Estimates, from a fitted model

Under ambient conditions, Mg2Ge0.75Si0.25 [Fm-3m] has an ML-estimated thermal conductivity of 6.7 W/(m K).